Calculated results with some random noise added

hafnon (hafnium silicate), P incorporated on the Si sublattice adjacent to La incorporated on the Hf sublattice | approximate HSE06 hybrid DFT | E_bind (positive = bound) for La_{Hf}′ + P_{Si}• -> (La_{Hf}-P_{Si})× 0.63 eV
scandium oxide (Sc2O3) (space group Ia-3, No. 206), interstitial Pd (Pd_{i}) diffusion, bixbyite, q=0 | approximate r2SCAN meta-GGA | barrier to long-range migration in three dimensions 0.81 eV